Estimates, from a fitted model

For each compound: ML-estimated highest phonon frequency [wavenumbers]; ML-estimated θ_D [kelvin]
PKF3 769, 214
Lu2Te3 156, 184
CaGa4O8Pt 783, 381
AuC2KPt2 1385, 205
LiBr0.7Cl0.3 [Fm-3m] 211, 286
Ge2N2O2Pb 922, 335
K0.7H0.3ErO2 1062, 376
Rb2Mn6S3Te6O28 1026, 301
HfTe4Si 371, 176
F14Fe2K4Si 714, 325
cobalt monocarbide 836, 633
TiCoReO7 969, 369
EuNi2Sb2 231, 213
Bi2Hg3Na2S7 321, 170
CaNd2S6Zr 357, 303
FeGaO5Sr2 722, 439
CoK2O5Se 875, 289
BaFe2S4 [Pnma] 423, 238
Ga2Mn2Se5 299, 210
Eu4Mn2S12Se2W3 429, 229
K2NaGa0.9Cr0.1F6 551, 404
SrFe3As3O13 949, 441
FeLa2O6Pr 653, 401
In2NiTe4 212, 167